ML estimates for real and hypothetical materials (not simulated directly):

Q: What does ML-DFT-r2SCAN give for TiIr4Zn2Ga (P4/mmm)?
A: The Pugh's ratio B/G is 2.28.

Q: What does ML-r²SCAN shifted to the HSE06 gap give for Ag2Mg2SiO5 (Ama2)?
A: The photovoltaic efficiency limit of a 0.5 μm film from direct optical transitions is 4.2 %.

Task: estimate the ML-DFT-r2SCAN result for CaCuAlSeS2 (P-1).
Answer: r2SCAN band gap before spin-orbit correction 1.77 eV

Task: estimate the ML-DFT-r2SCAN result for VCrRh6 (P-6m2).
Answer: universal anisotropic index 0.234

Q: What does ML-DFT-r2SCAN give for BaSiN2 (Cmce)?
A: The stabilisation energy of the electron polaron is 131 meV.

Task: estimate the ML-r²SCAN+rVV10 result for body-centered tetragonal In(101) on rhombohedral BiI3(0001).
Answer: shortest interatomic distance across the interface 3.53 Å

Q: What does ML-DFT-r2SCAN give for Mg5Zr6Ta4Ni9As6 (Pmn21)?
A: The R at λ = 550 nm is 49.1 %.

Task: estimate the ML-DFT-r2SCAN result for Rb2RuO2F4 (C2/m).
Answer: spin-orbit-corrected formation energy per atom -2.15 eV/atom

Q: What does ML-DFT-r2SCAN give for SrY2Ru (P-3m1) (remark: probably metallic, and in good metals electrons carry most of the heat)?
A: The minimum phonon thermal conductivity is 0.367 W m-1 K-1.

Task: estimate the ML-r²SCAN+rVV10 result for Au4PtPSe2 (P2/m).
Answer: elastic tensor component C11 122 GPa

Task: estimate the ML-DFT-r2SCAN result for Au2AgIn (P4/mmm).
Answer: elastic tensor component C33 131 GPa

Task: estimate the ML-DFT-r2SCAN result for Hf5WC6 (C2/m).
Answer: N(E_F) including spin-orbit coupling 0.227 per eV per atom